According to ML-r²SCAN on a learned potential's paths, Rh_{i} diffusion in tetragonal SrRh3Ge (space group P4/nmm) (path: the easiest) has a migration energy ΔE_m of 0.71 eV.

At the ML-HSE06 on a learned potential's paths level, fluorine diffusion via vacancies in monoclinic LaCoF5 (space group C2/c) (ion charge: 1, path: the easiest) shows a migration energy ΔE_m of 0.18 eV.

At the ML-r²SCAN on a learned potential's paths level, oxygen diffusion via vacancies in monoclinic Sr3AlInSnO7 (space group C2/c) (ion charge: -2, path: the easiest) shows a migration energy ΔE_m of 0.63 eV.

According to ML-r²SCAN on a learned potential's paths, aluminum diffusion via vacancies in triclinic AlV4Zn5Ga2Cu2 (space group P1) (path: the easiest) has a migration energy ΔE_m of 1.21 eV.

At the ML-r²SCAN on a learned potential's paths level, Y_{i} diffusion in monoclinic Y2Pd2Si (space group C2/c) (path: the easiest) shows a migration energy ΔE_m of 0.70 eV.

At the ML-HSE06 on a learned potential's paths level, O_{i} diffusion in triclinic CsNaLi6Si8O20 (space group P-1) (ion charge: -2, path: the easiest) shows a migration energy ΔE_m of 1.04 eV.

At the ML-HSE06 on a learned potential's paths level, mercury diffusion via vacancies in tetragonal Bi2HgO4 (space group P4/ncc) (ion charge: 2, path: the easiest) shows a migration energy ΔE_m of 1.20 eV.

According to ML-r²SCAN on a learned potential's paths, S migration by the interstitial mechanism in CdSc3S6 (space group R3) (path: the easiest) has a migration energy ΔE_m of 0.62 eV.

According to ML-r²SCAN on a learned potential's paths, Hf_{i} diffusion in orthorhombic Hf2Mn3Si (space group Cmc21) (path: the easiest) has a migration energy ΔE_m of 0.89 eV.

At the ML-r²SCAN on a learned potential's paths level, Rh migration by the vacancy mechanism in Sr4Rh2Ag (space group P-6m2) (path: the easiest) shows a migration energy ΔE_m of 1.36 eV.

According to ML-r²SCAN on a learned potential's paths, calcium diffusion via vacancies in tetragonal Ca2RhPd3Sn4 (space group P-4m2) (path: the easiest) has a migration energy ΔE_m of 2.29 eV.

According to ML-r²SCAN on a learned potential's paths, platinum diffusion via vacancies in tetragonal Pt4NiSn3O12 (space group I4mm) (ion charge: 2, path: the easiest) has a migration energy ΔE_m of 2.46 eV.

At the ML-r²SCAN on a learned potential's paths level, gallium diffusion via vacancies in orthorhombic InGaN2 (space group Pna21) (ion charge: 3, path: the easiest) shows a migration energy ΔE_m of 2.51 eV.

According to ML-HSE06 on a learned potential's paths, silver diffusion via vacancies in monoclinic Ge14H14AgN5O3 (space group P2/c) (ion charge: 1, path: the easiest) has a migration energy ΔE_m of 1.25 eV.

According to ML-r²SCAN+U on a learned potential's paths, oxygen diffusion via vacancies in trigonal AlMo5O9 (space group P-3) (ion charge: -2, path: the easiest) has a migration energy ΔE_m of 1.28 eV.

At the ML-r²SCAN on a learned potential's paths level, Cu_{i} diffusion in triclinic TlCu5V3O13 (space group P-1) (ion charge: 2, path: the easiest) shows a migration energy ΔE_m of 0.59 eV.